Surrogate-model predictions for materials that may not exist (not first-principles results).

Within ML-r2SCAN, orthorhombic PdFe$_{5}$Al$_{6}$ (Cmmm, orthorhombic) is found to have a spin polarisation of current of 12 %. monoclinic Sr$_{5}$CaWO$_{9}$ (C2/m, monoclinic) was studied in ML-HSE06, where its estimated least direct gap with spin-orbit coupling equals 4.43 eV. tetragonal La$_{11}$In$_{10}$Ag$_{4}$P$_{4}$Rh$_{7}$ (I$\bar{4}$, tetragonal) was studied in ML-r2SCAN, where its transverse sound speed equals 2.04 km/s. Within ML-r2SCAN+rVV10 with HSE06 band edges, the P2$_{1}$/m HfSe$_{3}$(001)/Pnma CaSc$_{2}$O$_{4}$(100) interface is found to have a conduction offset (film less substrate) of -4.24 eV.